Estimates, from a fitted model

ML-estimated Debye temperature [kelvins]
NaTiCrO4 (Pnma) | 621
Co$_{1.25}$Pd$_{0.1}$Ge$_{0.9}$ | 405
LaNi2B2N | 460
Pd4CeMn3O12 (palladium cerium manganese oxide) | 421
SbTe$_{3}$ | 151
Fe4Si2CoP | 517
hexagonal Ti$_{3}$Al$_{0.43}$Ga$_{0.57}$ (P6$_{3}$/mmc, hexagonal) | 459
BaCu3Ru4O12 | 472
LaFeSn | 234
Nd$_{3}$Si$_{2}$Pd$_{2}$ | 239
Ca$_{2}$Mn$_{2}$CuAs$_{2}$O$_{2}$ | 281
Mg$_{2}$As$_{0.86}$Si$_{0.14}$ | 405
hexagonal Ti$_{2}$AlC$_{0.6}$N$_{0.4}$ (P6$_{3}$/mmc, hexagonal) | 726
Nb0.8Co0.92Pt0.08Sb | 349
Nb$_{4}$NiGe | 398
hexagonal ScReBi (P6$_{3}$/mmc, hexagonal) | 246